# Predictions of a model fitted to DFT for known or invented materials (not simulated directly)

[ML-DFT (r2SCAN)] Zr3Ti2FrN6 [#164]: states at Fermi level = 0.29 per eV per atom
[ML-DFT (r2SCAN)] Cu2Nb6Ti [#12]: states at Fermi level = 0.9 per eV per atom
[ML-r²SCAN+rVV10] TeIn6Bi2 [#10]: states at Fermi level = 0.38 per eV per atom
[ML-DFT (r2SCAN)] Sc4O [P2/m]: states at Fermi level = 0.7 per eV per atom
[ML-DFT (r2SCAN)] In2GaO2 [#129]: states at Fermi level = 0.16 per eV per atom
[ML-DFT (r2SCAN)] Zn2Co2Ca7 [#65]: states at Fermi level = 0.56 per eV per atom
[ML-DFT (r2SCAN)] AlMoV4 [#123]: states at Fermi level = 0.7 per eV per atom
[ML-DFT (r2SCAN)] Si3PdC [P-4m2]: states at Fermi level = 0.18 per eV per atom
[ML-DFT (r2SCAN)] Pd5Au5Ru2 [C2/m]: states at Fermi level = 0.6 per eV per atom
[ML-DFT (r2SCAN)] KPdSn [C2/m]: states at Fermi level = 0.34 per eV per atom
[ML-DFT (r2SCAN)] Pd6Au2Ga [C2/m]: states at Fermi level = 0.56 per eV per atom
[ML-DFT (r2SCAN)] BaB [#63]: states at Fermi level = 0.6 per eV per atom
[ML-DFT (r2SCAN)] ZnRuCrTi [#47]: states at Fermi level = 0.43 per eV per atom
[ML-DFT (r2SCAN)] Li6B [#70]: states at Fermi level = 0.35 per eV per atom
[ML-DFT (r2SCAN)] Y5Pt4Pd [#123]: states at Fermi level = 0.52 per eV per atom
[ML-r²SCAN+U] BaCaMn2Si6 [P4/mmm]: states at Fermi level = 0.35 per eV per atom
[ML-DFT (r2SCAN)] OYMg2Au4 [#166]: states at Fermi level = 0.31 per eV per atom
[ML-DFT (PBEsol)] Sn4W2Dy [#139]: states at Fermi level = 0.47 per eV per atom
[ML-DFT (r2SCAN)] SnIrSr [#156]: states at Fermi level = 0.6 per eV per atom
[ML-DFT (r2SCAN)] LaGaAuZn [F-43m]: states at Fermi level = 0.42 per eV per atom
[ML-r²SCAN+rVV10] CuY5Sb5S4 [#123]: states at Fermi level = 0.18 per eV per atom
[ML-DFT (r2SCAN)] ZnBiBa2O6 [#225]: states at Fermi level = 0.53 per eV per atom
[ML-r²SCAN+rVV10] Sr8Te4PS3 [#166]: states at Fermi level = 0.37 per eV per atom
[ML-r²SCAN+rVV10] ordered Hf0.5Zr1.5AgTe3 [#71]: states at Fermi level = 0.46 per eV per atom